Estimates only: a machine-learned model predicted what each named method would give, and no value below is a calculation or measurement. Some random noise has been added.

Note on the Ru₂Si (Co2Si type)/SiGe(110) heterointerface hosting a single Se atom replacing Si (remark: an idealized interface): interfacial segregation energy with ML-r2SCAN meta-GGA is -2.4 eV.
Entry for Ru at an interstitial site at the interface of VN on Si(111) (remark: an idealized interface): ML-r2SCAN meta-GGA bulk-to-interface segregation energy = -0.2 eV.
The entry for the C-Cu pair (C_{Si}–Cu_{i}) in zinc-blende SiGe (modeled as an ordered alloy) records the ML-HSE06 hybrid DFT binding energy (positive if they attract) (between neutral defects) as about 0.2 eV.
The entry for the Mn_Zn–Nᵢ pair in ZnSe (zinc selenide) records the ML-HSE06 hybrid DFT binding energy (positive if they attract) (between neutral defects) as 4.2 eV.
Going by ML-r2SCAN meta-GGA, the best-site segregation energy for the C-on-Ge substitution at the ScGe/Ge(100) interface (remark: an idealized interface) should be about -1.1 eV.
According to ML-r2SCAN meta-GGA, the segregation energy (negative when the best interface site is more stable than a site inside the semiconductor) for substitutional Mg at an interface site in the HfN/Si(100) stack (remark: an idealized interface) equals -3.4 eV.
ML-HSE06 hybrid DFT pair binding energy (neutral defects, positive = bound) for the C_O-Cl_O associate in rutile GeO2: 2.16 eV.
We report the ML-HSE06 hybrid DFT binding energy of the complex (neutral pair from neutral constituents, positive = bound) for interstitial Co next to interstitial Ta in monoclinic ZrO2 (P21/c) as 0.24 eV.
Entry for a layer of Hf(0001) on a substrate of LiCl(001) with C impurities at 4.7e14 cm⁻² sandwiched between them (remark: not checked against measurements): ML-r2SCAN meta-GGA work of adhesion (energy per area to part the interface into relaxed surfaces, leaving the impurity where the energy is lower) = about 0.7 J m⁻².
